Throughout this document, values are a machine-learned model's estimates of what the named functional would produce, not calculations or measurements. Some random noise has been added.

For the binding energy (positive if they attract) (between neutral defects) for a vanadium interstitial next to Au at the Si position in zincblende Si0.5Ge0.5 (#216, alloy with ordered site occupancy), the ML-estimated HSE value is about 1.9 eV.
With ML-estimated r²SCAN, the segregation energy for substitutional Mg on the Si site at an interface site in the Lu3Si5/Si (111) stack (remark: an idealized interface) is -1.7 eV.
If you need the binding energy (positive if they attract) (between neutral defects) for a B-on-Ga substitution complexed with a F-on-Sb substitution in zinc-blende gallium antimonide, ML-estimated HSE gives 0.71 eV.
If ML-estimated HSE is used for the Ba_Si-F_i complex in Si, the resulting pair binding energy for neutral defects (energy cost of separating the pair) is 2.6 eV.
The ML-estimated r²SCAN relaxed separation work for Cu (001) in contact with TiSi-terminated Mn5Si3-structured Ti5Si3 (0001) across an interface containing H at an areal density of 6.3 nm^-2 (remark: not checked against measurements) is about 2.15 J/m2.
What does ML-estimated r²SCAN give for the segregation energy per atom (most stable interface position minus a position inside the semiconductor) of the Al_Si substitutional defect in the interfacial region of Pt3Si (cementite type)/SiGe (110) (remark: an idealized interface)? -1.0 eV.
Turning to Cu (111) on rock salt-structured TiN (110) with 4.8e14 atoms/cm² of B where the two meet (remark: this method has passed no lab check, and failed one on pairs that react), the ML-estimated r2SCAN+rVV10 work of separation (relaxed separated slabs minus the joined interface, per unit area, with the impurity on its preferred side) amounts to 3.10 J/m2.
Going by ML-estimated r²SCAN, the bulk-to-interface segregation energy for an interstitial Fe atom at the junction of RhSi and Si (110) (remark: an idealized interface) should be -2.0 eV.
For the Sn/Ge (111) interface with interstitial Hf (remark: an idealized interface), we find the ML-estimated r²SCAN segregation energy (dopant energy at the best interface site minus that inside the semiconductor) to be -2.2 eV.
In the ML-estimated HSE description of a F_{Si}-Y_{Si} pair in zincblende SiGe (long-range-ordered alloy), the pairing energy (positive if bound) for neutral pair from neutral constituents is 2.8 eV.
ML-estimated HSE Eb for neutral pair from neutral constituents (energy released on pairing) for H on Si's site next to Hf on Ge's site in zinc-blende SiGe (F-43m, an ordered alloy): about 2.04 eV.
With ML-estimated r²SCAN, the segregation energy (best interface site versus semiconductor bulk, negative values favour pile-up) for an interface between Al2Mg2O5 and Si (001) containing the B-on-Si substitution (remark: an idealized interface; a learned potential made the glass) is -0.76 eV.
Our ML-estimated r²SCAN estimate of the relaxed separation work (lower of the values for leaving the impurity on the film or on the substrate) for Sr (001) bonded to Ti-terminated aluminium diboride-structured TiB2 (0001) with N at a dose of 1.2e15 cm^-2 in between (remark: not checked against measurements) is about 2.4 J/m2.
Question: For a hafnium–chlorine defect pair (Hf_{i}–Cl_{O}) in corundum (aluminum oxide), what is the E_bind (energy released on pairing) for neutral defects in ML-estimated HSE? Answer: -1.3 eV.
Here the E_b for neutral pair from neutral constituents (energy released on pairing) for a complex of Sc-site Mg and Sc-site Mg in cubic Sc2O3 (#206) is given by ML-estimated HSE as 0.2 eV.
